Estimates, from a fitted model

For each compound: ML-estimated Debye temperature Θ_D [K]; ML-estimated average volume per atom [Å³]
RbMn2O2 323, 15.70
NbH5 398, 7.77
KIr2O6 304, 14.19
TaTiVTe 276, 17.66
Fe2VSeO6 388, 12.37
AlClMn 317, 18.91
Im-3 BaGe12Ru4 346, 17.83
Mo0.99Re0.01Se2 252, 20.1